# Output of a DFT surrogate for materials that may not exist (not first-principles results)

Within ML-DFT-r2SCAN, orthorhombic CaNiSi2 (No. 71) is found to have a predicted energy band gap of 0.00 eV. Within ML-DFT-r2SCAN, the (112) surface of ScZrRu (Cmcm) is found to have an E_surf of 1.76 J/m^2. Within ML-HSE06 with spin–orbit coupling, the In0.4375Al0.5625As0.375Sb0.625/InAlAs (87.5% In) heterojunction grown on InP(001) (remark: this method failed a lab check) is found to have a barrier height for electrons going from In0.4375Al0.5625As0.375Sb0.625 to In0.875Al0.125As of -0.90 eV. Within ML-r²SCAN with HSE06 band edges, a Si atom occupying a N lattice site in tetragonal Ca2GaNbN4 (No. 82) (growth conditions most conducive to defect formation) (remark: further charges may be stable) is found to have a defect formation energy with E_F halfway between the VBM and CBM of 4.44 eV.